Estimates for ideal, clean interfaces

When Ti$_3$O(10$\bar{1}$0) with an Au(111) overlayer is calculated with estimated r2SCAN+rVV10, the work of separation is 3.4 J/m². When Fd-3m Pd13Te3(100) on F-43m ScPtSb(100) is calculated with estimated r2SCAN+rVV10 (remark: this method failed a lab check: work of separation), the work of separation is 2.6 J/m². We ran estimated r2SCAN+rVV10 on ScAuSn(100) with a CuMnAs(100) overlayer (remark: this method failed a lab check: work of separation) and found that its work of separation is 1.7 J/m². We ran estimated r2SCAN+rVV10 on MgAl$_2$C$_2$(10$\bar{1}$1) with a Ba$_2$ZnAs$_2$(010) overlayer and found that its work of separation is 0.7 J/m². When CaGeN$_2$(110) with a Zr$_2$Ni(101) overlayer is calculated with estimated r2SCAN+rVV10 (remark: this method failed a lab check: work of separation), the work of separation is 2.9 J/m². When AlNbO$_4$(20$\bar{1}$) with a Ti(10$\bar{1}$0) overlayer is calculated with estimated r2SCAN+rVV10 (remark: this method failed a lab check: work of separation), the work of separation is 2.5 J/m². We ran estimated r2SCAN+rVV10 on RbTmS$_2$(10$\bar{1}$4) with an IrAs$_3$(110) overlayer and found that its work of separation is 1 J/m². We ran estimated r2SCAN+rVV10 on a Ti(0001) coating on rock salt-type KBr(001) (remark: this method failed a lab check: a work of adhesion's change between two substrates) and found that its work of separation is 0.6 J/m².